Y$_3$RbFr$_2$Se$_6$O$_{24}$ (P-3m1, #164) by ML-DD-RSH-CAM with spin-orbit coupling -> estimated band gap 8.84 eV
(101)-oriented HoSO₃Cl surface (Pnma), from the bulk band edges by ML-hybrid DFT (HSE06) (remark: 4f levels left out) -> ionization potential 8.94 eV
RhTe$_2$–single-layer ZrSe$_2$ interface by ML-r²SCAN+rVV10 with HSE06 band edges (remark: this method failed a lab check) -> electron barrier 0.27 eV
CoMoZn intermetallic (Imm2, #44) by ML-DFT (r2SCAN) -> plasma frequency 3.83 eV
Sn(110)/Ca$_3$Ti$_2$O$_7$(100) interface by ML-r²SCAN+rVV10 (remark: this method failed a lab check) -> work of separation 0.73 J/m²
largely disordered LaW on amorphous ZrO2 by ML-DFT (r2SCAN) (remark: a learned potential made the glass; this method failed a lab check) -> effective work function 3.49 eV
Ba$_2$HfTe$_4$ (barium hafnium telluride) (I4/mmm, #139) by ML-HSE06+D3 -> estimated band gap 0.42 eV
β-Ga$_2$O$_3$/β-(Al$_{0.625}$Ga$_{0.375}$)$_2$O$_3$ interface grown on β-Al$_{0.5}$Ga$_{1.5}$O$_3$(−201) by an ML model of a dielectric-dependent hybrid with spin–orbit coupling (remark: this method failed a lab check) -> electron barrier from the first layer into the second 1.06 eV
NiSnTi2O6 (P-1) by ML-r²SCAN+U -> bulk modulus 110 GPa
Mg$_3$Hf$_3$In$_2$B$_4$ (magnesium hafnium indium boride) (P-3m1, #164) by ML-DFT (r2SCAN) -> bulk modulus 97 GPa
Sr$_6$CaSnIr$_6$O$_{18}$(11-20) surface (R-3, #148), from the bulk band edges by ML-hybrid DFT (HSE06) -> ionization potential 3.34 eV
solid solution of carbon in nickel at a temperature of 450 K by ML-DFT (r2SCAN) -> free energy of segregation to grain boundaries -0.82 eV